Output of a DFT surrogate for known or invented materials

ML-r2SCAN+rVV10 run on zinc cobalt selenide Zn₃CoSe₄ [#26], at 300 K finished: isotopically pure lattice thermal conductivity = 16.6 W/(m K)
ML-r2SCAN run on calcium scandium telluride CaSc₂Te₄ [#227] finished: mean lattice thermal conductivity with one isotope of each element at 300 K by the Boltzmann equation in r2SCAN = 1.94 W/(m K)
ML-r2SCAN run on CaMgGe [P4/nmm], at 300 K finished: isotopically pure lattice thermal conductivity = 5.3 W/(m K)
ML-r2SCAN run on potassium lutetium zinc oxide KLuZn₆O₈ [#12] finished: mean lattice thermal conductivity with one isotope of each element at 300 K by the Boltzmann equation in r2SCAN = 5.5 W/(m K)
ML-r2SCAN run on barium zinc oxide BaZn₂O₃ [#71], temperature: 300 finished: mean lattice thermal conductivity with one isotope of each element at 300 K by the Boltzmann equation in r2SCAN = 4.2 W/(m K)
ML-r2SCAN+rVV10 run on NaCoSeS [#9] finished: mean lattice thermal conductivity with one isotope of each element at 300 K by the Boltzmann equation in r2SCAN = 1.73 W/(m K)
ML-r2SCAN+rVV10 run on thallium lanthanum selenide TlLaSe₂ [#1], at 300 K finished: isotopically pure lattice thermal conductivity = 0.81 W/(m K)
ML-r2SCAN run on GeSO [#194], at 300 K finished: isotopically pure lattice thermal conductivity = 17.8 W/(m K)
ML-r2SCAN run on SrLaZnTaO₆ [#4], temperature: 300 finished: mean lattice thermal conductivity with one isotope of each element at 300 K by the Boltzmann equation in r2SCAN = 2.74 W/(m K)
ML-r2SCAN run on PbB4O7 [Pmn21] finished: mean lattice thermal conductivity with one isotope of each element at 300 K by the Boltzmann equation in r2SCAN = 9.6 W/(m K)
ML-r2SCAN+rVV10 run on potassium niobium selenide KNbSe₃ [#14], temperature: 300 finished: mean lattice thermal conductivity with one isotope of each element at 300 K by the Boltzmann equation in r2SCAN = 0.64 W/(m K)
ML-r2SCAN run on barium strontium uranium oxide Ba₃Sr₃U₂O₁₂ [#2], at 300 K finished: isotopically pure lattice thermal conductivity = 1.58 W/(m K)
ML-r2SCAN run on potassium calcium bismuth fluoride KCaBiF₆ [#63], at 300 K finished: isotopically pure lattice thermal conductivity = 1.41 W/(m K)
ML-r2SCAN+rVV10 run on Li3GaP2 [Ibam], at 300 K finished: isotopically pure lattice thermal conductivity = 2.83 W/(m K)
ML-r2SCAN run on zinc phosphide ZnP₂ [#14], at 300 K finished: isotopically pure lattice thermal conductivity = 19.4 W/(m K)
ML-r2SCAN+rVV10 run on Si₄Hg₃GeSe₁₂ [#4], temperature: 300 finished: mean lattice thermal conductivity with one isotope of each element at 300 K by the Boltzmann equation in r2SCAN = 0.47 W/(m K)
ML-r2SCAN run on C₆H₉ClINO [#14], temperature: 300 finished: mean lattice thermal conductivity with one isotope of each element at 300 K by the Boltzmann equation in r2SCAN = 0.96 W/(m K)
ML-r2SCAN run on BaSr₂Si₂GeS₉ [#15], at 300 K finished: isotopically pure lattice thermal conductivity = 0.80 W/(m K)
ML-r2SCAN run on rubidium lithium titanium sulfide RbLiTiS₃ [#15], at 300 K finished: isotopically pure lattice thermal conductivity = 1.49 W/(m K)
ML-r2SCAN run on calcium gallium phosphide CaGaP₂ [#2] finished: mean lattice thermal conductivity with one isotope of each element at 300 K by the Boltzmann equation in r2SCAN = 4.2 W/(m K)
ML-r2SCAN run on HfAgAsO [P4/nmm], at 300 K finished: isotopically pure lattice thermal conductivity = 2.50 W/(m K)
ML-r2SCAN run on hafnium titanium oxide HfTiO₄ [#13], at 300 K finished: isotopically pure lattice thermal conductivity = 5.4 W/(m K)
ML-r2SCAN run on BaBi2S4 [Pnma], temperature: 300 finished: mean lattice thermal conductivity with one isotope of each element at 300 K by the Boltzmann equation in r2SCAN = 1.23 W/(m K)
ML-r2SCAN run on sodium niobium oxide NaNbO₃ [#160], at 300 K finished: isotopically pure lattice thermal conductivity = 4.3 W/(m K)